# Surrogate-model predictions for real and hypothetical materials

formula  space group  case  theory  defect formation enthalpy ΔHf [eV]
cadmium iridium oxide CdIrO3  Pnma  neutral cadmium vacancy, under cadmium-rich conditions  ML-r2SCAN meta-GGA  2.72